Machine-learning estimates, not calculations

ML-predicted r2SCAN+rVV10 predicts that hexagonal La (0001) deposited on trigonal AgScSe2 (10-12) (remark: this method failed a lab check: work of separation) has a work of interfacial separation of 2 J m⁻².
ML-predicted r2SCAN+rVV10 predicts that Cmcm AgCuS(001) on Fd-3m Ge(111) has a work of interfacial separation of 1.7 J m⁻².
ML-predicted r2SCAN+rVV10 predicts that CsCl-type NdHg (110) deposited on orthorhombic Ta3N5 (001) (remark: this method failed a lab check: work of separation) has a work of interfacial separation of 2.6 J m⁻².
ML-predicted r2SCAN+rVV10 predicts that β-TeO3 (0001) deposited on orthorhombic BeSiN2 (100) has a work of interfacial separation of 3.2 J m⁻².
ML-predicted r2SCAN+rVV10 gives R-3m Sr3V2O8(01-12) on Pnma NdRhO3(100) a work of interfacial separation of 1.6 J m⁻².
ML-predicted r2SCAN+rVV10 gives cubic YPt3 (110) deposited on trigonal SnSe2 (0001) (remark: this method failed a lab check: work of separation) a work of interfacial separation of 1.9 J m⁻².
ML-predicted r2SCAN+rVV10 gives hexagonal TiB2 (10-12) deposited on antiperovskite Ti3InN (110) a work of interfacial separation of 4.6 J m⁻².
ML-predicted r2SCAN+rVV10 gives cubic LaMg2 (110) deposited on B20 PdGa (110) a work of interfacial separation of 2.9 J m⁻².